SmZn11CuAu3 (space group P4/mmm), (210) surface / ML-RPBE / ΔE_CH3* (RPBE) 0.77 eV